Estimated by a model fitted to DFT

With estimated DFT-HSE06, we obtain for a Hf–La defect pair (Hf_Ce–La_Ce) in ceria (CeO2) a binding energy (positive if they attract) (Hf_Ce(+1) + La_Ce(0) → Hf_Ce–La_Ce(+1)) of 0.64 eV.
Calculations on a Mo–C defect pair (Mo_Al–C_i) in wurtzite AlN with estimated DFT-HSE06 (remark: shallow levels aren't counted) yield a transition level above valence band (+2/+1) of 1.41 eV.